Within ML-DFT-r2SCAN, the Si(111)–Y₂Au interface is found to have a specific interface energy γi of -0.21 J m-2.